ML-r2SCAN+rVV10 gives Ti4B2Mo6N13 in P2/c an energy by which FM order is favored over the best competing order of -32 meV per magnetic atom.

ML-DFT-r2SCAN gives Zr$_{3}$Y$_{4}$O$_{12}$ in P1 a compressional wave velocity of 7.1 km s⁻¹.

ML-r2SCAN+rVV10 shifted to the HSE06 gap predicts that CuCsS in Pnma has a birefringence in the long-wavelength limit of 0.26.

ML-DFT-r2SCAN predicts that GaZn$_{2}$Ti$_{2}$ in Cmmm has a resistivity scaling figure of merit ρλ for the best axis of 13 ×10⁻¹⁶ Ω m².

ML-DFT-r2SCAN predicts that a (100)-oriented PuO surface in Fm$\bar{3}$m has a tensile surface stress τ averaged over in-plane directions of 1.5 N/m.

ML-DFT-r2SCAN predicts that Na2Pa2NiPtS6 in Pna21 has a cohesion energy of 5.0 eV per atom.

ML-r2SCAN+rVV10 predicts that Bi$_{2}$Sn$_{4}$Sb in R$\bar{3}$m has a formation energy with SOC of 0.0 eV per atom.

ML-DFT-r2SCAN predicts that YNiSi2 in Pnma has a smallest principal plasma frequency of 2.6 eV.